Estimated by a model fitted to DFT

[ML-r²SCAN+rVV10] hexagonal Dy(0001) with a hexagonal TiB2(10-11) overlayer: ideal work of separation = 3.38 J/m^2
[ML-r²SCAN+rVV10] cubic ZrRh3(111) with a cubic ScPd3(100) overlayer: ideal work of separation = 3.89 J/m^2
[ML-r²SCAN+rVV10] P-6m2 MoP(10-11) on Pnma PtSi(011): ideal work of separation = 2.74 J/m^2
[ML-r²SCAN+rVV10] P63/mmc BN(0001) on Fm-3m Na2S(111): ideal work of separation = 0.26 J/m^2
[ML-r²SCAN+rVV10] I4/mcm Hf2Si(001) on Pnma Ca2GeO4(101) (remark: this method failed a lab check: work of separation): ideal work of separation = 1.53 J/m^2
[ML-r²SCAN+rVV10] anti-ThCr2Si2-type La2BiO2(101) with a CdI2-type PdTe2(0001) overlayer: ideal work of separation = 1.2 J/m^2
[ML-r²SCAN+rVV10] P-3m1 CaI2(0001) on Pna21 BeSiN2(010): ideal work of separation = 0.26 J/m^2
[ML-r²SCAN+rVV10] monoclinic As2S3(010) with a hexagonal C(0001) overlayer (remark: this method failed a lab check: work of separation): ideal work of separation = 0.23 J/m^2
[ML-r²SCAN+rVV10] Mg(0001) coating on polar orthorhombic hafnia-type ZrO2(100) (remark: this method failed a lab check: a work of adhesion's change between two substrates): ideal work of separation = 1 J/m^2
[ML-r²SCAN+rVV10] HfO2(001) (Pbca) with a cubic TaN(100) overlayer (remark: this method failed a lab check: work of separation): ideal work of separation = 2.23 J/m^2
[ML-r²SCAN+rVV10] tetragonal Zr3GeO8(001) with a matlockite-type BaHCl(001) overlayer: ideal work of separation = 0.44 J/m^2
[ML-r²SCAN+rVV10] I4/mmm Pt2Si(100) on I41/amd Mg2NF(101) (remark: this method failed a lab check: work of separation): ideal work of separation = 1.28 J/m^2
[ML-r²SCAN+rVV10] orthorhombic TlF3(101) with a fcc Cu(110) overlayer (remark: this method failed a lab check: work of separation): ideal work of separation = 3.19 J/m^2
[ML-r²SCAN+rVV10] Au(001) on Li-ended LiAlO2(101) (γ-LiAlO2 structure) (remark: this method failed a lab check: a work of adhesion's change between two substrates): ideal work of separation = 0.63 J/m^2
[ML-r²SCAN+rVV10] tetragonal NbRu(101) with a NaCl-type GdSb(100) overlayer: ideal work of separation = 2.84 J/m^2
[ML-r²SCAN+rVV10] cubic RuAl(110) with a tetragonal Mo2N(001) overlayer: ideal work of separation = 3.92 J/m^2